Estimates, from a fitted model

Columns: ML-estimated hardness [gigapascals]; ML-estimated formation enthalpy [eV/atom]; ML-estimated bulk modulus [GPa]; ML-estimated thermal conductivity [W/(m K)]
Ga3Fe5Pd2, 3.66 -0.27 142 18
Eu₂C₃, 5.6 -0.27 70 4.2
FePt₀.₅Ni₄.₅, 1.96 -0.12 197 70
In0.82Yb0.18BO3, 9.4 -2.52 162 6.8
Mn₀.₂Ag₀.₈CoSi (Pnma, No. 62), 6.0 -0.23 148 13
Co₀.₉₆Fe₀.₀₁₅Ni₀.₀₂₉As₀.₉Sb₀.₁S₀.₉₉₆, 11.4 -0.49 132 7.0
Bi₀.₅₁Sb₁.₄₉Pt, 5.9 -0.50 141 4.3
In₈Ir₅, 4.77 -0.24 146 16
Zr₀.₈Y₀.₂O₁.₉₂₆, 13.6 -3.81 172 2.1
EuGe₂Ru₂, 5.5 -0.62 92 14
Dy₂Zr₂O₇, 12.5 -3.83 169 1.9
BaFe₂O₃, 4.77 -2.02 84 2.7
CaAgScS3, 2.23 -1.73 67 1.4
Nb₀.₈Hf₀.₂N, 19.5 -1.36 303 31
Ce₂(Rh₂Ge)₃, 6.0 -0.85 145 5.4
Fe₀.₉₇Sb₀.₅₉₇Ru₁.₃₉₃As₀.₀₂O₄, 8.4 -1.33 160 3.3
Ti5.024Si2.428Cd0.1Al0.448, 12.4 -0.70 134 8
CdNdAgS₃, 1.90 -1.26 61 0.9
CdS₀.₉Se₀.₁, 1.19 -0.77 60 5.5
BiOBr0.32I0.68, 1.38 -1.07 40.0 0.9
Ni₂N (dinickel nitride), 5.2 0.06 203 24
Ta0.94W0.06C, 18.3 -0.70 351 43
Cd₄In₇ (C2/m, No. 12), 0.467 -0.04 44.3 63
K3Sr2Mn, 0.390 0.06 7.6 5.0
Ti1.28Mn1.72, 7.9 -0.27 125 12
Zr₄Fe₇ (C2/m, No. 12), 8.1 -0.25 139 15
Ta₃C₄, 24.1 -0.58 298 22
PrB₁₂ (praseodymium dodecaboride), 33.6 -0.30 213 72
Zn₀.₈₇Ni₀.₁₃S (P6₃mc, No. 186), 2.45 -0.94 74 3.7
SrLaCuS₃ (Pnma, No. 62), 2.67 -1.95 58 1.3
LiIn₆Ge₆BrO₂₄, 6.7 -1.85 121 3.2
Cs6Bi4Pb3Cl24, 0.55 -1.50 15.7 0.31